## Cs2AgNbSe4 (012) surface in Fddd
ML-r²SCAN results
surface energy: 0.1 J/m2

## Si2TeO6 in Pnna
ML-r²SCAN+rVV10 results
predicted band gap: 4.5 eV

## amorphous tin-germanium-tellurium-selenium (34 at.% Sn, 10 at.% Ge, 24 at.% Te and 32 at.% Se)
ML-r²SCAN results
remark: a learned potential made the glass
static dielectric constant: 34

## eulytine (bismuth orthosilicate)
ML-HSE06, on the structure from r²SCANh results
electronic permittivity in HSE06: 3.7

## amorphous silicon-arsenic-tellurium-sulfur (7 at.% Si, 31 at.% As, 12 at.% Te and 50 at.% S)
an ML model of a learned potential results
density: 3.2 g/cm³

## Pnma Sr2Si(100) on F-43m ScPtSb(100), fit 2
ML-r²SCAN+rVV10 results
remark: this method failed a lab check
work of separation: 1.5 J/m²

## zirconium (Zr) in P63/mmc, antimony dissolved at low concentration
ML-r²SCAN results
heat of solution from its element: -1.5 eV

## Fm-3m RbF(100)/Pa-3 MgSe2(100) junction
ML-r²SCAN+rVV10 results
remark: this method failed a lab check
work of separation: 0.2 J/m²